Estimates, from a fitted model

ML-estimated volume per atom [Å³ per atom]:
KNaLaTaO5 15.53
LiPrC4O8 11.88
RbMgPS3 25.0
La2Cu0.98Mn0.02O4 13.83
Sr2TlCu0.97Cr0.03O5.24 13.74
CePSe 23.7
Rb2PdC4N4Cl2 21.3
Ba2Cu3Br2Te4 28.8
AuClF8 15.02
Sr2AuBi (space group Cmcm) 31.6
Ti4MnCoO11 10.85
Fe0.03Ba0.97Sc2Si3O10 12.38
Ag0.08Os0.92 14.31
Ta4SiS4 18.51
Bi0.75I0.25Br3 (space group P2_12_12_1) 35.6
RbAu0.2B0.8F4 15.85
Lu6CoSn3H6O19 10.97
Tb26Ni8O9 20.1
As5CePt3 19.04
YPRh 17.38
H2O4S2N3 12.31
NaNdZnS3 22.6
AsCa2CrMnO3 14.17
TiH9Cl2N7 10.45
MgSeO4 12.03
NiAs2S4F12O8 14.88
AlF12PbSbSr2 14.40
BaLiSbO3 16.97
La0.36Y0.64FeAsO 16.40
BCoGa3O9Si 10.99
Sr2ZnSeO6 12.02
Mg3PCl3O4 16.11